{"formula": "non-crystalline Si-Sr-O-N (cation ratio Si:Sr = 92:8, N/(N+O) = 0.27)", "xc": "ML-r2SCAN with HSE06's shift", "remark": "a learned potential made the glass; this method failed a lab check", "estimated Tauc gap [eV]": 5.51}
{"formula": "amorphous Si36Sr28Al26Ti10 oxide", "xc": "ML-r2SCAN+rVV10", "remark": "a learned potential made the glass", "density [g/cm³]": 3.28}
{"formula": "AuY8Ge3Te4", "sg": "R-3m", "case": "(0001) slab", "xc": "ML-r2SCAN+rVV10", "work function [eV]": 4.57}
{"formula": "Ge2BiGaS5", "sg": "Cmc21", "xc": "ML-r2SCAN and r2SCAN+rVV10", "electronic permittivity": 9.4}
{"formula": "PuAg2Na2Se4", "sg": "C2/m", "case": "(31-1) slab", "xc": "ML-r2SCAN+rVV10", "surface energy [J/m²]": 0.48}
{"formula": "MgZnBeO3", "sg": "P1", "case": "Zn migration by the interstitial mechanism, charge: 2, path: the easiest", "xc": "ML-r2SCAN on a learned potential's paths", "migration barrier [eV]": 0.42}
{"formula": "cubic ZrW2(111)/tetragonal Ba4Sb2O(001) interface", "xc": "ML-r2SCAN+rVV10 with HSE06 band edges", "remark": "this method failed a lab check", "electron barrier [eV]": 0.11}
{"formula": "CuPdMg", "sg": "Ama2", "xc": "ML-r²SCAN", "bulk modulus [GPa]": 115}